# A fitted model's guesses (not first-principles results)

[ML-r²SCAN with HSE06 band edges] CdP2 [Pna21], Rh on P's site, in the growth that favours it most (remark: further charges may be stable): formation energy for E_F in the middle of the band gap = 2.7 eV
[ML-DFT (r2SCAN)] amorphous B10Co85Ta5 (remark: a learned potential made the glass): ρ = 9.4 g/cc
[ML-DFT (r2SCAN)] amorphous Zr74Hf12Sr9Ba5 oxide (remark: a learned potential made the glass): ε(0) = 21
[ML-hybrid DFT (HSE06)] EuBiO2Te [Cmcm, no. 63]: estimated E_gap = 0.0 eV
[ML-r²SCAN with HSE06 band edges] Bi2Ti4O11 (bismuth tetratitanate) [C2/c, no. 15], chromium-on-bismuth substitution, under the most favorable growth conditions for the defect (remark: further charges may be stable): formation energy for E_F in the middle of the band gap = 1.7 eV
[ML-DFT (r2SCAN)] (010)-oriented Ca2Ti3 surface [Cmce, no. 64]: work function Φ = 2.7 eV
[ML-DFT (r2SCAN)] amorphous Sn67Al33 (remark: a learned potential made the glass): ρ = 5.4 g/cc
[ML-DFT (r2SCAN)] Ca2Cr2O5 [Ima2, no. 46]: average linear thermal expansivity at T = 300 K = 10 ppm/°C
[ML-r²SCAN+rVV10] monolayer HfSe2 on TaSe2: work of separation without relaxation = 0.3 J/m2
[ML-DFT (r2SCAN)] CeMnSbO [P4/nmm, no. 129]: estimated E_gap = 0.2 eV
[ML-HSE06 + spin-orbit coupling] MgS1−xTex (x = 0.875)/CdSe1−xTex (x = 0.75) heterostructure, coherently strained to (001)-oriented InP0.4375Sb0.5625 (remark: this method failed a lab check): E_c(CdSe0.25Te0.75) - E_c(MgS0.125Te0.875) = -1.2 eV
[ML-DFT (r2SCAN)] CoPd9Zn2 [P4/mmm]: estimated E_gap = 0.0 eV
[ML-r²SCAN+rVV10] monolayer MoSSe (S side down) on Au(111): work of separation without relaxation = 0.6 J/m2
[ML-DFT (r2SCAN)] Ti2Zn3Ge4 [Cmce, no. 64]: estimated E_gap = 0.0 eV
[ML-DFT (r2SCAN)] amorphous B20Cu17Ge5Ti58 (remark: a learned potential made the glass): energy of formation = -0.2 eV/atom
[ML-DFT (r2SCAN)] CaMgPt [P-62m, no. 189]: Drude plasma frequency = 3.9 eV
[ML-r²SCAN with HSE06 band edges] TaPt3 deposited on Si(100) (remark: this method failed a lab check): n-type Schottky barrier height = 0.6 eV
[ML-DFT (r2SCAN)] LaZnAsO [R-3m, no. 166]: effective mass of holes = 0.5 m_e
[ML-DFT (r2SCAN)] ordered ZnGe0.5Si0.5P2 [I41/a, no. 88]: ε_s = 12
[ML-DFT (r2SCAN)] crystalline Zr3Nb gate on amorphous Al2O3, interfacial oxygen 4.5 nm⁻² (remark: a learned potential made the glass; this method failed a lab check): effective work function of the metal on the dielectric = 3.6 eV
[ML-DFT (r2SCAN)] CaIn2H8 [Immm, no. 71]: K_0 = 26 GPa
[ML-r²SCAN, without spin-orbit coupling, over all directions] Ca9Zn2GaSe12 [Cm, no. 8]: electron effective mass = 1.4 m_e
[ML-DFT (r2SCAN)] PbMg39O40 [C2/m], (100) surface: valence band maximum below the vacuum level = 3.9 eV
[ML-DFT (r2SCAN)] YIn3 [P63/mmc]: room-temperature resistivity = 19 μΩ-cm
[ML-DFT (r2SCAN)] LiCoS [F-43m, no. 216]: K_0 = 67 GPa
[ML-DFT (r2SCAN)] (111)-oriented Sr8ON2 surface [C2/m, no. 12]: work function Φ = 2.5 eV
[ML-DFT (r2SCAN)] (0001)-oriented YAu2Ga surface [R-3m, no. 166]: surface formation energy = 1.1 J/m2
[ML-DFT (r2SCAN)] Ba4Gd3Y5O15 [Pm, no. 6], calculated at 300 K: isotopically pure lattice thermal conductivity = 2.4 W m⁻¹ K⁻¹
[ML-r²SCAN+rVV10] amorphous Si0.5K0.44Zn0.06O1.28 (remark: a learned potential made the glass): E = 37 GPa
[ML-hybrid DFT (HSE06)] Na4MoO2N2 [P-1, no. 2]: estimated E_gap = 3.5 eV
[ML-HSE06 + spin-orbit coupling] InxGa1−xAs (x = 0.875)/InxGa1−xP (x = 0.0625) heterostructure, coherently strained to (001)-oriented GaP (remark: this method failed a lab check): E_v(In0.875Ga0.125As) - E_v(In0.0625Ga0.9375P) = 1.0 eV
[ML-RPBE] (0001)-oriented SPSi surface [R-3m, no. 166]: RPBE-calculated carbon adsorption energy ΔE_C* = 4.8 eV